Estimates, from a fitted model

Columns: ML-estimated formation enthalpy [eV/atom]; ML-estimated thermal conductivity [W/m·K]; ML-estimated Debye temperature Θ_D [K]; ML-estimated volume per atom [Å³/atom]; ML-estimated highest phonon frequency [cm^-1]
CeTm2 [P-3m1]: -0.06 8.9 150 32 149
PtCr2Se4 [Fd-3m]: -0.60 1.86 240 19.4 271
KTi₂SiH₃O₈: -2.48 1.99 490 11.3 2192
Mn₃Mo intermetallic: -0.04 10.4 420 13.1 286
BaO₀.₆S₀.₄: -2.70 2.17 240 26 323
potassium lithium ytterbium selenide KLi₂YbSe₃: -1.64 1.52 220 24 329
beryllium vanadium fluoride Be₃VF₁₁: -3.20 2.67 350 13.0 972
cesium lithium bismuth fluoride Cs₂LiBiF₆ [Fm3̄m]: -2.76 0.64 220 18.1 453
LiTcO4: -1.70 2.77 300 13.3 940
europium bromide EuBr₃ [R3̄]: -2.01 1.17 140 31 185
MgPb3Se4O15: -1.21 1.10 270 14.4 883
LaFe₃Cu₂Ni₃ intermetallic: -0.12 18.9 310 14.3 288
C₁₃N₂: 0.14 86 900 9.0 1784
ytterbium iodide Yb₃I₄: -1.63 0.81 130 38 134
Na3GaF6: -3.06 2.99 410 12.4 577
sodium cadmium sulfide Na₂CdS₂: -1.08 2.05 270 23 280